Learned estimates of DFT results.

We ran ML-DFT (r2SCAN) on CoRh3Sb4 (space group Pm, No. 6) and found that its fraction of daylight transmitted by a 10-nm-thick film is 24.5 %.

When Zr4CoPd (space group P4/mcc, No. 124) is calculated with ML-DFT (r2SCAN), the maximum ρλ over the transport axes is 21.1 ×10⁻¹⁶ Ω m².

We ran ML-DFT (r2SCAN) on RbYV2O7 (space group P21/c) and found that its Debye temp. is 319 K.

When CsPr2(SO4)2F3 (space group C2/c, No. 15) (at 300 K) is calculated with ML-DFT (r2SCAN), the percentage contribution of four-phonon processes to the scattering of heat-carrying phonons is 13.9.

We ran ML-r2SCAN+rVV10 on the YSi(010)/Cu(001) interface and found that its interfacial distance is 2.19 Å.

When RaCa3La2Sb2O12 (space group P1, No. 1) is calculated with ML-DFT (r2SCAN), the predicted volumetric deformation potential of the energy gap is -7.39 eV.

When Y2SiO4Te (space group Pbcm, No. 57) is calculated with ML-hybrid DFT (HSE06), the volumetric mass density is 5.47 g/cc.

When MgInAlTeSe3 (space group P1) is calculated with ML-r2SCAN+rVV10 and r2SCAN, the thin-film piezo coefficient e31f (max.) is 0.245 C m⁻².

When TiCo4Al (space group F-43m, No. 216) is calculated with ML-DFT (r2SCAN), the L* (CIELAB colour) is 80.6.

When Bi2Te3 (space group R-3m, No. 166) is calculated with ML-r2SCAN+rVV10, the vibrational Helmholtz free energy at 1000 K is -576 meV/atom.

When Li5SbO (space group P6_3/mmc, No. 194) is calculated with ML-DFT (r2SCAN), the elastic modulus (E) is 78 GPa.

When ScPdCa3 (space group Cmcm, No. 63) is calculated with ML-DFT (r2SCAN), the maximum plasma frequency is 2.95 eV.

When S6N4ClF (space group R3, No. 146) is calculated with ML-r2SCAN+rVV10 shifted to the HSE06 gap, the direct absorption onset at α = 1 μm⁻¹ is 3.36 eV.

When Sr6Mn2Fe7Ge12Ir16Pb2 (space group Amm2, No. 38) is calculated with ML-DFT (r2SCAN), the density of states at the Fermi level is 0.314 per eV per atom.

We ran ML-DFT (r2SCAN) on SrIrAu (space group Pnma, No. 62) and found that its maximum plasma frequency is 3.24 eV.

We ran ML-DFT (r2SCAN) on TaRhCuPt (space group I-4m2, No. 119) and found that its reflectance at the local minimum of the reflection spectrum is 49.7 %.

We ran ML-DFT (r2SCAN) on Ca3Hf2CrN6 (space group C2/m) and found that its ε_2 at 5 eV excluding the intraband (Drude) term is 5.25.

We ran ML-DFT (r2SCAN) on ordered Ba1.75Ca1.25MoN4 (space group P2_1, No. 4) and found that its electronic band gap at the r2SCAN level without SOC is 2.49 eV.

We ran ML-DFT (r2SCAN) on Nb2SnB2 (space group Immm, No. 71) and found that its resistivity × MFP along the best axis is 12.5 ×10⁻¹⁶ Ω m².

When Ca9Mo8Rh3C18 (space group C2/m, No. 12) is calculated with ML-DFT (r2SCAN), the average interband ε₂ between 800 and 2500 nm is 19.5.

We ran ML-r2SCAN+rVV10 on Al-doped CaO glass (9 cation % Al) (remark: a learned potential made the glass) and found that its average number of nearest neighbors per cation is 5.30.

When SiRh4C (space group Immm, No. 71) is calculated with ML-DFT (r2SCAN), the ε_2 at 1 eV excluding the intraband (Drude) term is 35.9.

We ran ML-DFT (r2SCAN) on ordered Ti0.5Zr0.5Sb0.5P0.5 (space group I2_12_12_1, No. 24) and found that its ε_2 at 2 eV excluding the intraband (Drude) term is 17.3.

When Zr3V6CrO24 (space group I4_1/a, No. 88) is calculated with ML-r2SCAN+U, the bulk modulus is 74 GPa.

When LiMn2FeO6 (space group C2/m) is calculated with ML-r2SCAN+U shifted to the HSE06 gap, the optical birefringence (λ → ∞) is 0.30.

When Ni_i in P2Se3 (space group P2_1/c, No. 14) is calculated with ML-r2SCAN+rVV10, against HSE06's band edges, the distance of the deepest charge transition level from the closer band edge is 0.87 eV.

When Mn2Cr3S8 (space group P2_1, No. 4) is calculated with ML-r2SCAN+U shifted to the HSE06 gap, the optical birefringence (λ → ∞) is 0.223.

We ran ML-r2SCAN shifted to the HSE06 gap on GdAlO2S (space group P2_1/m, No. 11) and found that its direct absorption onset at α = 1 μm⁻¹ is 4.67 eV.

We ran ML-DFT (r2SCAN) on Zn32Ir7RhAu24 (space group I4/mmm) and found that its bulk modulus is 152 GPa.

We ran ML-DFT (r2SCAN) on Pt2In (space group P6_3/mmc, No. 194) and found that its net magnetic moment μ is 0.000 μ_B/atom.

When SrHfO3(010) on AgGaS2(101) is calculated with ML-r2SCAN+rVV10, the shortest interfacial contact distance is 1.88 Å.

When a BaTe(100)/SrTiO3(100) junction is calculated with ML-r2SCAN+rVV10 with HSE06 band edges, the ΔE_c (BaTe relative to SrTiO3) is 1.32 eV.